Estimates, from a fitted model

Columns: ML-estimated mean atomic volume [Å³]; ML-estimated highest optical phonon frequency [cm⁻¹]; ML-estimated incompressibility [GPa]
KBi2AuS5, 25.4 338 33
CsGaFeCl6, 28.4 364 15
Sr2BiNbO6, 14.75 763 110
KSbF4.8H1.2 (R-3), 15.23 1318 16
LaC6N9, 14.45 2420 36
CoTe2O5, 14.72 777 41
K2Mg2C6S6Cl0.5I5.5O3, 28.7 1708 11
La0.73Ca0.27B6, 10.15 1185 170
K2Cu5Ge4O14, 13.12 866 57
CaSn4Pt, 23.9 186 72
CrPb2, 23.3 146 48
HfP, 17.66 356 160
Sm6P2Os, 25.4 252 70
Ni3Ho(NO3)3, 10.81 1290 90
LiMg2BiO4, 11.92 672 90
TiP2NCl12, 27.3 890 7.9